Estimated by a model fitted to DFT

According to surrogate HSE06 hybrid DFT, the Mg-Si pair (MgSi–SiC) in 4H-SiC has a pairing energy (isolated defects minus complex) for Mg_Si• + Si_C• + h⁺ → (Mg_Si-Si_C)••• of 2.82 eV. According to surrogate HSE06 hybrid DFT, the Cu-Mg pair (CuAl–MgAl) in alpha-Al2O3 has a pairing energy (isolated defects minus complex) for Cu_Al× + Mg_Al× → (Cu_Al-Mg_Al)× of 0.58 eV. According to ML-estimated HSE06 hybrid DFT, the Ba-Na pair (Ba_Hf–Na_i) in monoclinic HfO2 (P2_1/c) has a pairing energy (isolated defects minus complex) for Fermi energy at mid-gap of 0.72 eV. According to ML-HSE06 hybrid DFT, the Pt-O pair (Pt_Ge–O_i) in Ge has a pairing energy (isolated defects minus complex) for Pt_Ge′ + O_i× → (Pt_Ge-O_i)′ of 0.48 eV. At the ML-estimated HSE06 hybrid DFT level, the Al-Fe pair (AlSi–FeSi) in beta-Si3N4 shows a pairing energy (isolated defects minus complex) for Fermi energy at the conduction band edge of -1.16 eV. According to ML-estimated HSE06 hybrid DFT, a vacancy neighboring the vanadium interstitial in C (Fd-3m) has a pairing energy (isolated defects minus complex) for V_C′ + vanadium_i× → (V_C-vanadium_i)′ of 7.86 eV. At the ML-estimated HSE06 hybrid DFT level, W on B's site next to interstitial K in cubic BAs (F-43m) shows a pairing energy (isolated defects minus complex) for neutral defects of 0.62 eV. At the ML-predicted HSE06 hybrid DFT level, Al on Ti's site next to Zn on Ti's site in tetragonal SrTiO3 (I4/mcm) shows a pairing energy (isolated defects minus complex) for Al_Ti× + Zn_Ti× → (Al_Ti-Zn_Ti)× of 0.56 eV. According to ML-predicted HSE06 hybrid DFT, the Al-Cl pair (Al_Si–Cl_i) in Si has a pairing energy (isolated defects minus complex) for Al_Si′ + Cl_i• → (Al_Si-Cl_i)× of 1 eV. According to ML-predicted HSE06 hybrid DFT, the vacancy-Fe pair (V_O–Fe_i) in cuprite (Cu2O) has a pairing energy (isolated defects minus complex) for V_O× + Fe_i•• → (V_O-Fe_i)•• of 0.66 eV. According to ML-HSE06 hybrid DFT, the Ca-Ga pair (CaSi–GaSi) in alpha-quartz SiO2 has a pairing energy (isolated defects minus complex) for Ca_Si′′ + Ga_Si′ → (Ca_Si-Ga_Si)′′′ of -1.95 eV. According to ML-predicted HSE06 hybrid DFT, the Sc-Y pair (ScBe–YBe) in wurtzite BeO (P6_3mc) has a pairing energy (isolated defects minus complex) for Fermi energy at the valence band edge of -0.54 eV. According to ML-predicted HSE06 hybrid DFT, Sc on Zr's site next to interstitial Mn in monoclinic ZrO2 (P21/c) has a pairing energy (isolated defects minus complex) for Sc_Zr′ + Mn_i× → (Sc_Zr-Mn_i)′ of 0.22 eV. According to surrogate HSE06 hybrid DFT, the Cl-S pair (ClO–SO) in anatase (TiO2) has a pairing energy (isolated defects minus complex) for Cl_O• + S_O•••••• → (Cl_O-S_O)••••••• of -0.38 eV. At the ML-HSE06 hybrid DFT level, Si on Ge's site next to interstitial Fe in rutile GeO2 (P42/mnm) shows a pairing energy (isolated defects minus complex) for neutral defects of 0.14 eV. According to surrogate HSE06 hybrid DFT, Ge on B's site next to Si on B's site in h-BN (P63/mmc) has a pairing energy (isolated defects minus complex) for Ge_B× + Si_B× → (Ge_B-Si_B)× of 1.41 eV. At the ML-predicted HSE06 hybrid DFT level, Be on Ga's site next to F on O's site in InGaZnO4 (P2/m) (an ordered alloy) shows a pairing energy (isolated defects minus complex) for neutral defects of 3.09 eV. According to ML-HSE06 hybrid DFT, the K-Cl pair (K_Ga–Cl_i) in beta-Ga2O3 (C2/m) has a pairing energy (isolated defects minus complex) for K_Ga′ + Cl_i• → (K_Ga-Cl_i)× of 1.27 eV. At the ML-estimated HSE06 hybrid DFT level, the C-Cd pair (CSn–CdSn) in α-SnO (P4/nmm) shows a pairing energy (isolated defects minus complex) for neutral defects of 0.81 eV. According to ML-HSE06 hybrid DFT, Cd on Ga's site next to Hf on Ga's site in zinc-blende GaAs (F-43m) has a pairing energy (isolated defects minus complex) for Cd_Ga′ + Hf_Ga• → (Cd_Ga-Hf_Ga)× of 0.32 eV. According to ML-predicted HSE06 hybrid DFT, P on O's site next to Ti on La's site in hexagonal La2O3 (P-3m1) has a pairing energy (isolated defects minus complex) for P_O• + Ti_La• → (P_O-Ti_La)•• of 1.1 eV. At the ML-estimated HSE06 hybrid DFT level, interstitial Be next to interstitial Cl in wurtzite GaN (P63mc) shows a pairing energy (isolated defects minus complex) for Be_i•• + Cl_i′ → (Be_i-Cl_i)• of 1.6 eV. According to ML-HSE06 hybrid DFT, the Lu-Sb pair (LuSn–SbSn) in cassiterite (SnO2) has a pairing energy (isolated defects minus complex) for Lu_Sn× + Sb_Sn• → (Lu_Sn-Sb_Sn)• of 0.25 eV. At the surrogate HSE06 hybrid DFT level, the F-Zn pair (FP–ZnGa) in GaP shows a pairing energy (isolated defects minus complex) for Fermi energy at the conduction band edge of -0.1 eV.